A fitted model's guesses for real and hypothetical materials (not calculations):

According to ML-PBEsol, the (011) face of Si2Sn3 (space group Fdd2, orthorhombic) has an E_surf of 0.7 J/m².